ML-DFT-r2SCAN predicts that the monoclinic Y32Sb9As8C3(20-1) surface (space group #12) has a r2SCAN-calculated adsorption energy E_ads for OH of -2.88 eV.
an ML model of the study of adsorption in HSE06 (starting from r2SCAN's structures) predicts that the tetragonal MnRh2Cu5(113) surface (space group #123) has an Ead of S using HSE06 of -1.87 eV.